Estimates for ideal, clean interfaces

[ML-estimated r²SCAN+rVV10] orthorhombic NiGe(101) on top of AlB2-type YSi2(11-20): ideal work of separation (W_sep) = 2.43 J m-2
[ML-estimated r²SCAN+rVV10] cubic ScNiSb(110) on top of tetragonal NiSi3P4(100): ideal work of separation (W_sep) = 1.83 J m-2